Estimated by a model fitted to DFT

{"formula": "Pt₂Si(101)/Ti₂O(101̄0)", "xc": "ML-estimated r2SCAN+rVV10", "W_sep [J/m2]": 4.38}
{"formula": "TlI(111)/CuInSe₂(110)", "xc": "ML-estimated r2SCAN+rVV10", "W_sep [J/m2]": 0.34}
{"formula": "Sn(100)/B-terminated aluminium diboride-structured TaB₂(0001)", "xc": "ML-estimated r2SCAN+rVV10", "remark": "this method has passed no lab check, and failed one on pairs that react", "W_sep [J/m2]": 1.45}
{"formula": "Pnma Ca2SiO4(010) on Pca21 HfO2(210)", "xc": "ML-estimated r2SCAN+rVV10", "W_sep [J/m2]": 2.54}
{"formula": "tetragonal PbTiO₃(100)/KLaTe₂(011̄2)", "xc": "ML-estimated r2SCAN+rVV10", "W_sep [J/m2]": 0.5}
{"formula": "I4/mcm Zr2Ni(110) on Fd-3m LuRh2(111)", "xc": "ML-estimated r2SCAN+rVV10", "W_sep [J/m2]": 5.28}
{"formula": "Ni₅Ge₃(110)/Pd₇Se₄(010)", "xc": "ML-estimated r2SCAN+rVV10", "W_sep [J/m2]": 2.79}
{"formula": "P63/mmc MnAs(10-10) on P-4m2 AlInAs2(001) [zincblende (100)]", "xc": "ML-estimated r2SCAN+rVV10", "remark": "this method failed a lab check: work of separation", "W_sep [J/m2]": 0.88}
{"formula": "Sb(0001)/As₂Te₃(001)", "xc": "ML-estimated r2SCAN+rVV10", "remark": "this method failed a lab check: work of separation", "W_sep [J/m2]": 0.33}
{"formula": "Pm-3n Mo3Si(100) on Im-3m Fe(110)", "xc": "ML-estimated r2SCAN+rVV10", "W_sep [J/m2]": 4.45}
{"formula": "MgPd(110)/Si₂N₂O(010)", "xc": "ML-estimated r2SCAN+rVV10", "remark": "this method failed a lab check: work of separation", "W_sep [J/m2]": 2.19}
{"formula": "ZrTe₅(010)/Nb₂C(100)", "xc": "ML-estimated r2SCAN+rVV10", "W_sep [J/m2]": 1.98}
{"formula": "ZrTe(101̄1)/CuGaS₂(110)", "xc": "ML-estimated r2SCAN+rVV10", "remark": "this method failed a lab check: work of separation", "W_sep [J/m2]": 1.98}
{"formula": "P63mc AlN(0001)A on R-3m NiBr2(0001)", "xc": "ML-estimated r2SCAN+rVV10", "W_sep [J/m2]": 0.32}
{"formula": "TiAl(001)/ScS(100)", "xc": "ML-estimated r2SCAN+rVV10", "W_sep [J/m2]": 2.25}
{"formula": "Im-3m W(110) on R-3m Bi2Te3(0001)", "xc": "ML-estimated r2SCAN+rVV10", "remark": "this method failed a lab check: work of separation", "W_sep [J/m2]": 1.94}
{"formula": "HfMo₂(100)/CsAuCl₃(001)", "xc": "ML-estimated r2SCAN+rVV10", "remark": "this method failed a lab check: work of separation", "W_sep [J/m2]": 1.22}
{"formula": "YRh₂(111)/KCl(100)", "xc": "ML-estimated r2SCAN+rVV10", "remark": "this method failed a lab check: work of separation", "W_sep [J/m2]": 0.73}
{"formula": "PdHg(110)/YNiSb(110)", "xc": "ML-estimated r2SCAN+rVV10", "remark": "this method failed a lab check: work of separation", "W_sep [J/m2]": 2.05}
{"formula": "Zn(0001)/ζ-Fe2N-structured V₂C(111)", "xc": "ML-estimated r2SCAN+rVV10", "remark": "this method has passed no lab check, and failed one on pairs that react", "W_sep [J/m2]": 2.69}
{"formula": "P63/mmc Mg(0001) on I4/mmm TiAl3(001)", "xc": "ML-estimated r2SCAN+rVV10", "W_sep [J/m2]": 2.21}
{"formula": "Pnnm NiSb2(101) on C2/m MgV2O6(001)", "xc": "ML-estimated r2SCAN+rVV10", "remark": "this method failed a lab check: work of separation", "W_sep [J/m2]": 0.45}
{"formula": "Ti₃Al(202̄1)/NaN₃(011̄2)", "xc": "ML-estimated r2SCAN+rVV10", "remark": "this method failed a lab check: work of separation", "W_sep [J/m2]": 0.96}
{"formula": "Pt₃Ge₂(001)/KLaO₂(0001)", "xc": "ML-estimated r2SCAN+rVV10", "remark": "this method failed a lab check: work of separation", "W_sep [J/m2]": 0.61}
{"formula": "TbZn(110)/Zr₂Ni(101)", "xc": "ML-estimated r2SCAN+rVV10", "W_sep [J/m2]": 2.72}
{"formula": "MgSiAs₂(001)/InAs(100)", "xc": "ML-estimated r2SCAN+rVV10", "W_sep [J/m2]": 2.67}
{"formula": "Ca₃GeO(121)/Li₂S(110)", "xc": "ML-estimated r2SCAN+rVV10", "W_sep [J/m2]": 0.75}
{"formula": "NiSi₂(110)/ThN(100)", "xc": "ML-estimated r2SCAN+rVV10", "W_sep [J/m2]": 2.33}
{"formula": "F-43m ErNiSb(110) on Imma Zn2SnO4(100) [spinel (110)]", "xc": "ML-estimated r2SCAN+rVV10", "W_sep [J/m2]": 2.43}
{"formula": "Ho₂O₃(110)/CaPtO₃(110)", "xc": "ML-estimated r2SCAN+rVV10", "W_sep [J/m2]": 2.47}
{"formula": "Ni₃C(112̄3)/LaRh₂(100)", "xc": "ML-estimated r2SCAN+rVV10", "W_sep [J/m2]": 3.52}
{"formula": "Mo(110) on N-ended Ta2N(−12−11) (ε-Fe2N structure)", "xc": "ML-estimated r2SCAN+rVV10", "remark": "this method has passed no lab check, and failed one on pairs that react", "W_sep [J/m2]": 4.35}